ML-r²SCAN predicts that Rb13Am3RuF35 [P-1] has a hole mass of 42 m_e.
ML-r²SCAN+rVV10 predicts that Ca$_{2}$Cs$_{2}$S$_{6}$U [C2/m] has a hole mass of 2.47 m_e.
ML-r²SCAN gives N$_{4}$RaTa$_{2}$ [Fd$\bar{3}$m] a hole mass of 0.71 m_e.
ML-r²SCAN+U predicts that YbCoLa5O10 [P21/c] has a hole mass of 8.7 m_e.